Surrogate-model predictions

With ML-predicted r2SCAN+rVV10, we obtain for Cu (100) on top of CuAu₃ (100) a work of separation of 3.24 J m⁻².
With ML-predicted r2SCAN+rVV10, we obtain for AgBr (110) on top of Ge (110) a work of separation of 1.05 J m⁻².
With ML-predicted r2SCAN+rVV10, we obtain for TiTc (100) on top of ScSb (100) a work of separation of 2.77 J m⁻².
Calculations on Pt₂Ge (101̄1) on top of MgAg (110) with ML-predicted r2SCAN+rVV10 yield a work of separation of 2.82 J m⁻².
With ML-predicted r2SCAN+rVV10, we obtain for P213 PtAl(110) on Fm-3m Pd(111) a work of separation of 3.79 J m⁻².
Calculations on Pm-3m KMgF3(100) on P63/mmc BaAgP(10-10) with ML-predicted r2SCAN+rVV10 yield a work of separation of 0.36 J m⁻².
Calculations on CuAu (101) on top of ZnCO₃ (101̄4) with ML-predicted r2SCAN+rVV10 (remark: this method failed a lab check: work of separation) yield a work of separation of 0.76 J m⁻².
Calculations on Pnnm OsSb2(110) on P42/mnm GeO2(110) with ML-predicted r2SCAN+rVV10 yield a work of separation of 0.49 J m⁻².
Calculations on I4/mcm Mo2B(001) on Pm-3m SrTl(100) with ML-predicted r2SCAN+rVV10 yield a work of separation of 2.85 J m⁻².
With ML-predicted r2SCAN+rVV10, we obtain for Ir₃Ge₇ (110) on top of PbF₂ (111) (remark: this method failed a lab check: work of separation) a work of separation of 0.83 J m⁻².
With ML-predicted r2SCAN+rVV10, we obtain for Pt (100) on top of SiC (110) (F4̄3m) (remark: this method failed a lab check: work of separation) a work of separation of 4.13 J m⁻².
Calculations on F-43m InP(100) on I-42d MgGeAs2(001) with ML-predicted r2SCAN+rVV10 yield a work of separation of 2.06 J m⁻².
Calculations on Dy (101̄1) on top of YH₂ (111) with ML-predicted r2SCAN+rVV10 yield a work of separation of 1.78 J m⁻².
Calculations on TiSi (110) on top of ScBO₃ (101̄4) with ML-predicted r2SCAN+rVV10 (remark: this method failed a lab check: work of separation) yield a work of separation of 1.25 J m⁻².
With ML-predicted r2SCAN+rVV10, we obtain for Fm-3m HfB12(110) on R-3m RbHoSe2(10-14) (remark: this method failed a lab check: work of separation) a work of separation of 1.31 J m⁻².
With ML-predicted r2SCAN+rVV10, we obtain for Pm-3m TiRe(100) on R-3m SrCN2(01-12) (remark: this method failed a lab check: work of separation) a work of separation of 1.36 J m⁻².